Estimates from a network trained on simulations for materials that may not exist (not first-principles results):

ML-r2SCAN predicts that Ca<sub>2</sub>Ga<sub>4</sub>Pd<sub>3</sub>Pt (C2/m, no. 12) has a ħω_p of 4.55 eV.
ML-r2SCAN gives GaIr<sub>2</sub>Ni (P4/mmm, no. 123) a shear modulus μ of 111 GPa.
ML-r2SCAN predicts that F<sub>6</sub>GaY (Fm-3m, no. 225) has a shear modulus μ of 43.7 GPa.
ML-HSE06 gives CaEuO<sub>8</sub>P<sub>2</sub>V (P-1, no. 2) an estimated energy gap of 2.24 eV.